Estimates, from a fitted model

For each compound: ML-estimated formation enthalpy [eV atom⁻¹]; ML-estimated shear modulus [GPa]
AuSb₄: -0.01 21.7
Al₃Bi₅Cs₂O₁₃: -2.03 27.1
AgFe: 0.25 42.1
FeNi₃O₄: -1.32 77
BaMn₂N: -0.54 36.7
cobalt sesquiselenide: -0.37 44.6
LuSn2: -0.57 37.5
Sr₃O₄: -2.72 43.1
InMgNaSe₃: -1.12 13.6
Mg₃Ce₅: -0.11 15.3
Ti3GeN: -1.20 104
Co₂AsGa: -0.30 66
B₂Te₃: 0.06 15.1
Cd₅Pr: -0.28 26.8
Ba₂Ge₅N₈: -0.52 73
IrGd₂O₅: -2.72 60
Ti₄C₅: -0.79 171
Zn₄NbLuNa₄O₁₀: -2.29 39.8
Sr2VHO5: -2.73 32.8
MgH₄Br₂O₂: -1.36 11.9
Ta₂Si₅ (Pnma): -0.43 142
Yb₅P₃: -1.32 35.7
BiAg₃S₃: -0.21 9.1
Co₃BaO₄: -1.68 37.8